| Compound | Space group | System | Theory | Remark | Ionisation energy [eV] |
|---|---|---|---|---|---|
| MgNi4O5 | Pnnm, no. 58 | (100) surface plane | ML-r2SCAN+U | - | 5.1 |
| Ga5Bi5O12 | P-3 | (0001) surface | ML-r2SCAN | - | 4.0 |
| Si18O2F10 | P-1 | (010) surface | ML-r2SCAN+D4 | - | 5.4 |
| WO3 | P21 | (100) surface | ML-r2SCAN | - | 8.3 |
| Mg5HfO4(BO3)2 | Pnma, no. 62 | (001) surface plane | ML-r2SCAN+U | - | 6.1 |
| KCdHoTe3 | Cmcm | (010) surface | ML-r2SCAN | 4f levels left out | 3.5 |
| RbBr (rubidium bromide) | Pm-3m, no. 221 | (110) surface plane | ML-r2SCAN+rVV10 | - | 5.7 |
| YSbS3 | Pnma, no. 62 | (101) surface plane | ML-r2SCAN+D4 | - | 5.5 |
| HgCu2F6 | P-1, no. 2 | (001) surface plane | ML-r2SCAN+rVV10 | - | 7.5 |
| Ba2Pa2S7 | Fd-3m, no. 227 | (110) surface plane | ML-r2SCAN | - | 4.8 |
| BGaSb2 | P-4m2, no. 115 | (112) surface plane | ML-r2SCAN+rVV10 | - | 4.7 |
| Tl2Sn2TeS4 | C2/c | (010) surface | ML-r2SCAN+rVV10 | - | 5.5 |
| LiSi2N3 | Imma, no. 74 | (101) surface plane | ML-r2SCAN | - | 5.0 |
| Li2MgSiSe3S | Pc, no. 7 | (010) surface plane | ML-r2SCAN | - | 6.1 |
| Zn2LiRhO4 | P2/m, no. 10 | (111) surface plane | ML-r2SCAN+U | - | 4.7 |
| LaBi2O4F | P-1, no. 2 | (100) surface plane | ML-r2SCAN | - | 5.6 |
| ordered Al1.75In0.25O3 | P-1, no. 2 | (110) surface plane | ML-r2SCAN | - | 6.9 |
| LaNbF7 | C2/m, no. 12 | (001) surface plane | ML-r2SCAN | - | 4.8 |
| ScSbSe3 | Pnma, no. 62 | (001) surface plane | ML-r2SCAN+D4 | - | 5.7 |
| ZnSb2 | P43212 | (100) surface | ML-r2SCAN+rVV10 | - | 4.7 |
| BaAgAsTe3 | P21/m | (10-1) surface | ML-r2SCAN+rVV10 | - | 4.1 |
| Ho2O2Te (holmium oxytelluride) | I4/mmm, no. 139 | (103) surface plane | ML-r2SCAN | 4f levels left out | 4.0 |
| K2Ta2O3F6 | Pnma, no. 62 | (011) surface plane | ML-r2SCAN | - | 6.7 |
| Pb3Ga2Te6 | P3112 | (11-24) surface | ML-r2SCAN+rVV10 | - | 5.2 |
| CaMn4Cd2Se2O5 | I-4m2 | (100) surface | ML-r2SCAN | - | 4.2 |
| Ca12Ni5Ti2O21 | C2, no. 5 | (102) surface plane | ML-r2SCAN | - | 3.6 |
| Li2MgGeSe4 | I-4, no. 82 | (100) surface plane | ML-r2SCAN | - | 6.1 |
| In4SiTe4 | I-4, no. 82 | (110) surface plane | ML-r2SCAN | - | 5.2 |
| Pr2NI2F | P-6m2 | (11-23) surface | ML-r2SCAN+rVV10 | 4f levels left out | 5.3 |
| NdNbO4 (neodymium niobate) | P4/nbm, no. 125 | (100) surface plane | ML-r2SCAN | 4f levels left out | 7.1 |
| ScCrS3 | R-3, no. 148 | (0001) surface plane | ML-r2SCAN+rVV10 | - | 6.8 |
| FeWMnO4 | P4_122, no. 91 | (110) surface plane | ML-r2SCAN+U | - | 4.4 |